Estimates, from a fitted model

# ML-estimated static dielectric constant; ML-estimated thermal conductivity [W/(m K)]; ML-estimated mean atomic volume [Å³ per atom]; ML-estimated Debye temperature [kelvin]
ScMn2VO6: 16.0, 2.95, 11.7, 480
RbBa2I2Br3: 8.3, 0.58, 39, 140
Sr2PrNbO6: 32.6, 1.71, 14.7, 410
Se0.92O0.08: 10.6, 0.92, 27, 150
Sr4Zn2CO8: 12.4, 1.37, 14.0, 360
La4TiSe3.4Te0.6O4: 29.0, 1.45, 21, 260
Rb3Tl6Br13Pb2: 22.1, 0.252, 35, 110
Ca5Nb0.99O15Ta3.01: 33.3, 1.54, 12.6, 470